tetragonal Co1 Na1 O5 P1 [P4̄m2] by ML-r2SCAN+U => ΔH_f -1.82 eV atom⁻¹
tetragonal Cl1 O4 Tl1 [I4₁/a] by ML-hybrid DFT (HSE06) (remark: without LO-TO splitting) => top zone-centre optical mode 1109 cm^-1
hexagonal Mg1 Mo2 N3 [P6₃/mmc] by ML-DFT (r2SCAN) => rigidity modulus 186 GPa
tetragonal Mg1 P4 Si2 Zn1 [I4̄], (100) surface by ML-DFT (r2SCAN) => surface energy per unit area 1.11 J/m2